At the ML-HSE06 level, KAgMo4Au2Se12 (space group P-4m2) shows an estimated bandgap energy of 1.4 eV. At the ML-G0W0 with spin-orbit coupling level, Al2Si4Te9As2 (space group Cmcm) shows an estimated bandgap energy of 1.5 eV. According to ML-HSE06, Rb2YBiSe4 (space group R-3m) has an estimated bandgap energy of 2.4 eV. At the ML-HSE06 level, Na3Fe4O8 (space group P-1) shows an estimated bandgap energy of 1.7 eV. At the ML-HSE06 level, C3H6F3O3SSe2 (space group P-1) shows an estimated bandgap energy of 2.1 eV. According to ML-HSE06, BeB2O4 (space group Pmn21) has an estimated bandgap energy of 9.9 eV. According to ML-HSE06, Cu3Zn3Ac2P5 (space group Pnma) has an estimated bandgap energy of 0.4 eV. According to ML-HSE06, Au5PbV2ZrAmO10 (space group Pm) has an estimated bandgap energy of 0.3 eV.